Machine-learning estimates, not calculations

With ML-predicted r²SCAN+rVV10, we obtain for Pbcn V2C(010) on P-3m1 Ta2C(10-10) a work of interfacial separation of 5.87 J/m2.
Calculations on an Au (111)/MgAl2O4 (001) (spinel structure) stack with ML-predicted r²SCAN+rVV10 (remark: this method failed a lab check: a work of adhesion's change between two substrates) yield a work of separation (WoS) of 0.72 J/m2.
With ML-predicted r²SCAN+rVV10, we obtain for fcc Pd (111)/tetragonal Sn (100) a work of interfacial separation of 3.29 J/m2.
Calculations on Pm-3m HoHg(110) on Cmcm ScSi(010) with ML-predicted r²SCAN+rVV10 yield a work of interfacial separation of 1.94 J/m2.
Calculations on C-type Lu2O3 (110)/cubic BeSe (110) with ML-predicted r²SCAN+rVV10 yield a work of interfacial separation of 1.89 J/m2.
With ML-predicted r²SCAN+rVV10, we obtain for Pm-3m TbMg(100) on Pm-3m TbHg(111) a work of interfacial separation of 2.22 J/m2.
With ML-predicted r²SCAN+rVV10, we obtain for tetragonal Ir3Si (001)/fcc Rh (100) a work of interfacial separation of 6.06 J/m2.
With ML-predicted r²SCAN+rVV10, we obtain for cubic ScSb (100)/monoclinic AlNbO4 (001) (remark: this method failed a lab check: work of separation) a work of interfacial separation of 0.52 J/m2.
Calculations on cubic HfW2 (100)/tetragonal ZrO2 (100) with ML-predicted r²SCAN+rVV10 (remark: this method failed a lab check: work of separation) yield a work of interfacial separation of 2.71 J/m2.
With ML-predicted r²SCAN+rVV10, we obtain for R-3m As(0001) on P-3m1 AgScSe2(10-10) (remark: this method failed a lab check: work of separation) a work of interfacial separation of 0.46 J/m2.
Calculations on Pm-3n Mo3Ga(110) on Fm-3m Al(110) with ML-predicted r²SCAN+rVV10 yield a work of interfacial separation of 4.66 J/m2.
With ML-predicted r²SCAN+rVV10, we obtain for tetragonal Hf2Si (001)/tetragonal AuI (001) (remark: this method failed a lab check: work of separation) a work of interfacial separation of 2.22 J/m2.
Calculations on FeB-type ZrGe (001)/orthorhombic AgCuS (001) with ML-predicted r²SCAN+rVV10 (remark: this method failed a lab check: work of separation) yield a work of interfacial separation of 1.98 J/m2.
Calculations on trigonal GeO2 (10-11)/orthorhombic Mg2SiO4 (100) with ML-predicted r²SCAN+rVV10 yield a work of interfacial separation of 1.4 J/m2.
With ML-predicted r²SCAN+rVV10, we obtain for tetragonal Ti5Te4 (110)/α-Po (100) a work of interfacial separation of 0.55 J/m2.
With ML-predicted r²SCAN+rVV10, we obtain for cubic BaZrO3 (100)/tetragonal Ba2PbO4 (001) a work of interfacial separation of 2.67 J/m2.